Predictions of a model fitted to DFT for possibly hypothetical materials (not calculations):

Task: estimate the ML-r²SCAN+rVV10 with HSE06 band edges result for AgLaOS(001) on Li2Se(110).
Answer: band offset VBM(AgLaOS) − VBM(Li2Se) 0.64 eV

Q: What does ML-r²SCAN give for TiPdSr [F-43m] (remark: without LO-TO splitting)?
A: The highest Γ-point phonon frequency is 205 cm⁻¹.

Q: What does ML-r²SCAN+rVV10 give for C12H11CdN9O3 [C2]?
A: The effective mass (holes) is 10.3 m_0.

Task: estimate the ML-HSE06 + SOC result for the InAs0.5625P0.4375–In0.1875Al0.8125As0.25Sb0.75 heterointerface on a (001) InAs substrate (remark: this method failed a lab check).
Answer: band offset CBM(In0.1875Al0.8125As0.25Sb0.75) − CBM(InAs0.5625P0.4375) 1.15 eV